Machine-learning estimates, not calculations

{"compound": "4H-carborundum", "space_group": "P63mc, hexagonal", "system": "diffusion of C-site Sn via C vacancies, charge state -1", "method": "surrogate HSE06 hybrid DFT", "migration barrier [eV]": 5.11}
{"compound": "ordered Hf0.5Zr0.5O2", "space_group": "Pc, monoclinic", "system": "Cu(Hf)-Si(Hf), an ordered alloy", "method": "ML-estimated HSE06 hybrid DFT", "remark": "shallow levels aren't counted", "(2+/+) thermodynamic transition level above the valence band edge [eV]": 0.44}
{"compound": "monoclinic hafnium dioxide", "system": "Ca(Hf)-Ni(Hf)", "method": "surrogate HSE06 hybrid DFT", "E_bind for Ca(Hf) (q = 0) + Ni(Hf) (q = -1) ⇌ (Ca(Hf)-Ni(Hf)) (q = -1) (isolated defects minus complex) [eV]": 1.28}
{"compound": "monoclinic gallia", "system": "Ge(Ga)-Si(O)", "method": "estimated HSE06 hybrid DFT", "remark": "shallow levels aren't counted", "(+/0) thermodynamic transition level above the valence band edge [eV]": 3.01}